Rough figures, taken from calculations and perturbed at random

## alpha-Al2O3 (space group R-3c), Ca on Al's site next to interstitial H
approximate DFT-HSE06 results
pairing energy (Ca_Al⁻ + Hᵢ⁻ -> (Ca_Al–Hᵢ)²⁻, isolated defects minus complex): -0.43 eV

## 4H-SiC (space group P63mc), C vacancy
approximate DFT-HSE06 results
transition level ε(0/-) measured from the VBM: 2.74 eV

## monoclinic hafnium oxide, Si incorporated on the Hf sublattice complexed with an interstitial Li atom (Si_Hf–Liᵢ)
approximate DFT-HSE06 results
pairing energy (Fermi level at the host's own trapped hole's level, isolated defects minus complex): 0.52 eV